Surrogate-model predictions

compound & space group & case & functional & result \\
\hline
CdTe & - & interstitial Ge [+4], zinc-blende & ML-predicted r2SCAN & activation energy for migration 1.26 eV \\
Si2N2O & Cmc21 & Fe migration by the interstitial mechanism, orthorhombic, charge +1 & surrogate r2SCAN & energy barrier for diffusion (excluding formation) 0.46 eV \\
SiC & - & vacancy-mediated Ta_C (V_C partner) with charge -2, 4H & surrogate r2SCAN & migration enthalpy 4.03 eV \\
InGaAs2 & - & diffusing Mn interstitials in the 0 charge state, ordered zinc-blende & surrogate HSE06 & kinetic barrier to long-range diffusion 0.35 eV \\
ZnO & P63mc & interstitial Pd diffusion, wurtzite, charge +2 & ML-predicted r2SCAN & rate-limiting migration barrier 1.12 eV \\
ZnTe & F-43m & interstitial Sb with charge +3, zinc-blende & estimated HSE06 & long-range migration barrier 1.12 eV \\
LiTaO3 & R3c & Al(i)(+1), rhombohedral & ML-HSE06 & energy barrier for diffusion (excluding formation) 1.52 eV \\
HfO2 & - & +2 state of Te(O) diffusing via V(O), monoclinic & surrogate r2SCAN & migration energy 2.94 eV \\